Estimates, from a fitted model

For each compound: ML-estimated total thermal conductivity [W/(m K)]; ML-estimated incompressibility [GPa]; ML-estimated melting point [kelvins]; ML-estimated θ_D [kelvins]
P2Tl4S11 = 0.76 19.3 760 158
InGaCu2O5 (P63/mmc) = 7.0 160 1767 432
Mo6Pr0.7Tm0.3Se8 = 1.27 73 1599 249
BO3Sc0.05Y0.95 = 6.0 160 1897 623
Mn2Ga4Ag9Sb3S20 = 0.489 47.6 1009 207
Lu3Pd5O12 = 5.2 176 1720 382
HfN2Ni4 = 10.2 234 1657 405
BaRb2SnSe4 = 0.74 19.2 1196 154
K7Ru2Cl15 = 0.85 15.4 691 181
Si2Ru = 16.8 199 1839 600
Eu2Hf2O7 = 2.76 180 2520 437
In0.57Sn0.43Se = 0.99 37.7 915 182
Sc0.17Yb1.83Si2O7 = 4.26 151 2169 497
MgSnP2 = 7.8 63 1190 346
Cr1.43Yb0.57Ge2O7 = 4.49 159 1803 531
Rb2NiS2 (Cmc21) = 1.31 23.2 1064 187
NdEuSeO4 = 2.71 98 1634 322
ErCr12In3S25 = 2.09 82 1534 337
LiSe2Tb (R-3m) = 2.10 42.7 1672 246
Ag2H4Pd2C6S14 = 1.31 15.0 603 192
GaPb3Au6Cl27 = 0.73 12.0 427 116
CrOF = 8.3 126 1841 559
CsGeGaTe3 (C2/c) = 0.64 15.5 854 139
NaAs2 = 1.32 25.6 814 223
Al2Ir = 51 178 1880 413
Eu0.33Sr0.67Fe1.92As2 = 2.10 62 1490 260
Tm6Sc3FeGe8 = 3.23 95 1843 322
Fe2CoP12 = 11.4 130 1357 681
ZrTe4Si = 1.18 26.7 1238 183
GePbS2 (Pnma) = 0.82 40.2 986 195
Li8CrBi3S3Cl14 = 0.60 26.3 774 227
Al0.7B0.3N = 19.9 228 2066 1017